Neural-network predictions for materials that may not exist (not calculations).

Mo2C contact on Si(110), with C segregation; ML-r2SCAN with HSE06 band edges (remark: this method failed a lab check); electron injection barrier: 0.49 eV
CoSn2 contact on Ge(110); ML-r2SCAN with HSE06 band edges (remark: this method failed a lab check); electron injection barrier: 0.64 eV
Y5Ge3 contact on Ga2AsSb(110); ML-r2SCAN with HSE06 band edges (remark: this method failed a lab check); electron injection barrier: 0.02 eV
Hf3Si2 contact on AlGaN2(10-10); ML-r2SCAN with HSE06 band edges (remark: this method failed a lab check); electron injection barrier: 1.40 eV
LuB2 contact on AlGaN2(000-1); ML-r2SCAN with HSE06 band edges (remark: this method failed a lab check); electron injection barrier: 0.38 eV
Ag3Sn contact on InP(100); ML-r2SCAN with HSE06 band edges (remark: this method failed a lab check); electron injection barrier: 0.43 eV
ErAu2 contact on diamond(111); ML-r2SCAN with HSE06 band edges (remark: this method failed a lab check; 4f levels left out); electron injection barrier: 4.12 eV
Pd2B contact on O-terminated diamond(100); ML-r2SCAN with HSE06 band edges (remark: this method failed a lab check); electron injection barrier: 2.85 eV
CuAl2 on ZnS(001); ML-r2SCAN with HSE06 band edges (remark: this method failed a lab check); electron injection barrier: 1.01 eV
Nb3Ir on AlGaN2(0001); ML-r2SCAN with HSE06 band edges (remark: this method failed a lab check); electron injection barrier: 1.17 eV
V3Si contact on SiGe(100); ML-r2SCAN with HSE06 band edges (remark: this method failed a lab check); electron injection barrier: 0.63 eV
W2B on BeTe(110); ML-r2SCAN with HSE06 band edges (remark: this method failed a lab check); electron injection barrier: 1.50 eV
YSe contact on InAs(110); ML-r2SCAN with HSE06 band edges (remark: this method failed a lab check); electron injection barrier: -0.42 eV
RhSn2 on β-Ga2O3(100); ML-r2SCAN with HSE06 band edges (remark: this method failed a lab check); electron injection barrier: 0.62 eV
PdGe contact on α-Ga2O3(0001); ML-r2SCAN with HSE06 band edges (remark: this method failed a lab check); electron injection barrier: 1.47 eV
YZn3 contact on Si(100); ML-r2SCAN with HSE06 band edges (remark: this method failed a lab check); electron injection barrier: 0.15 eV
VRh contact on Si(111), with B segregation; ML-r2SCAN with HSE06 band edges (remark: this method failed a lab check); electron injection barrier: 0.61 eV
Pd2Ge contact on Ga2AsSb(110); ML-r2SCAN with HSE06 band edges (remark: this method failed a lab check); electron injection barrier: 0.15 eV
NbSn2 contact on InAlAs2(001); ML-r2SCAN with HSE06 band edges (remark: this method failed a lab check); electron injection barrier: 0.62 eV
Pt3Si contact on 6H-SiC(0001); ML-r2SCAN with HSE06 band edges (remark: this method failed a lab check); electron injection barrier: 1.63 eV
Ca5Ag3 contact on diamond(110); ML-r2SCAN with HSE06 band edges (remark: this method failed a lab check); electron injection barrier: 4.01 eV
YPd3 contact on 3C-SiC(100); ML-r2SCAN with HSE06 band edges (remark: this method failed a lab check); electron injection barrier: 0.67 eV
LaSi contact on AlGaN2(000-1); ML-r2SCAN with HSE06 band edges (remark: this method failed a lab check); electron injection barrier: 1.96 eV
ScB12 contact on InAs(100); ML-r2SCAN with HSE06 band edges (remark: this method failed a lab check); electron injection barrier: -0.51 eV